Learned estimates of DFT results for real and hypothetical materials (not first-principles results):

When KAgThSe3 [Cmcm, #63] is calculated with ML-r²SCAN+rVV10, the vibrational Helmholtz energy A_vib at 600 K is -217 meV atom⁻¹.